# Properties predicted by machine learning for materials that may not exist (not calculations)

* ordered Ba$_{0.5}$Sr$_{0.5}$CeO$_{3}$(102) (Pmc2$_{1}$), from the bulk band edges: ML-r2SCAN E$_{vac}$ − E$_{VBM}$ 4.9 eV
* amorphous indium magnesium germanium zinc oxide (In$_{0.64}$Mg$_{0.18}$Ge$_{0.1}$Zn$_{0.08}$O$_{1.42}$): ML-r2SCAN+rVV10 (remark: a learned potential made the glass) E$_{form}$ -1.9 eV atom⁻¹
* lanthanum erbium gallium oxide La$_{3}$ErGa$_{4}$O$_{12}$ (Pm): ML-HSE06 (remark: 4f levels left out) estimated energy band gap 5.6 eV
* Mg2PdO3 (Cccm): ML-r2SCAN+U+rVV10 B$_{0}$ 161 GPa
* FeAl2 (P6222): ML-r2SCAN direction-averaged coefficient of linear thermal expansion (CLTE) at room temperature 11 ×10⁻⁶ K⁻¹
* yttrium copper telluride YCuTe$_{2}$ (P6$_{3}$/mmc), (10-10) facet: ML-RPBE *OH adsorption energy ΔE from RPBE -0.2 eV
* tetragonal W$_{2}$B(001)/cubic CdSe(110) interface: ML-r2SCAN+rVV10 (remark: this method failed a lab check) ideal work of separation 2.2 J m-2
* calcium copper phosphide CaCu$_{4}$P$_{2}$ (P2$_{1}$/c): ML-r2SCAN direction-averaged coefficient of linear thermal expansion (CLTE) at room temperature 17 ×10⁻⁶ K⁻¹
* Cs2AgPuBr6 (P-3m1): ML-r2SCAN+rVV10 estimated energy band gap 1.0 eV
* Cs$_{2}$Ba$_{3}$Mo$_{3}$Re$_{2}$O$_{20}$ (I-4): ML-HSE06 ion-clamped dielectric constant 2.9
* SrAgSeBr (P4/nmm): ML-r2SCAN modulus of rigidity 18 GPa
* Ir-Ti compound Ir$_{4}$Ti$_{5}$ (P2$_{1}$/m): ML-r2SCAN electrical resistivity at 300 K 74 μΩ-cm
* Li2TcBr6 (P-3m1), (01-11) surface, from the bulk band edges: ML-r2SCAN E$_{vac}$ − E$_{VBM}$ 6.9 eV
* magnesium fluoride (MgF$_{2}$) (P4$_{2}$/mnm), H interstitial: ML-r2SCAN with HSE06 band edges (remark: further charges may be stable) ε(+1/0) − E$_{v}$ 6.6 eV
* β-Ga$_{2}$O$_{3}$/β-(Al$_{x}$In$_{1-x}$)$_{2}$O$_{3}$ (x = 0.75) heterostructure, (010) orientation, at the in-plane lattice constant of β-Al$_{0.25}$Ga$_{1.75}$O$_{3}$: an ML model of a dielectric-dependent hybrid+SOC (remark: this method failed a lab check) conduction-band edge of the second layer above that of the first layer 0.8 eV
* Hf (P63/mmc), dilute Sn solute: ML-r2SCAN enthalpy of solution from the pure element -0.8 eV
* Ti-Al compound Ti$_{4}$Al$_{11}$ (P-1), neutral Al-site vacancy, μ_Al at the Al-rich limit: ML-r2SCAN formation enthalpy 1.7 eV
* CuHgSeCl (C222$_{1}$), Cu-site vacancy: ML-HSE06 (remark: further charges may be stable) ε(0/-1) − E$_{v}$ 0.1 eV
* amorphous SiO2/HfO2 with an oxide layer of 50% Be and 50% Lu: ML-r2SCAN (remark: a learned potential made the glass; this method failed a lab check; the HfO2 is largely crystalline) ΔV$_{th}$ -0.13 V
* LaRu$_{2}$SbN (Cmcm), ruthenium–nitrogen anti-site defect pair, charge: 0: ML-r2SCAN antisite pair formation energy (nearby sites) 3.0 eV
* CsRb$_{2}$LaAlInF$_{10}$ (P-1): ML-r2SCAN hole mass 5 m₀
* LaNi3Zn2 (P6/mmm): ML-r2SCAN enthalpy of formation -0.3 eV atom⁻¹
* Mn-Co-Os-Al compound MnCoOsAl (F-43m): ML-HSE06 estimated energy band gap 0.0 eV
* Cu$_{2}$BeSiS$_{4}$ (I-42m): ML-r2SCANh ion-clamped dielectric constant 6.0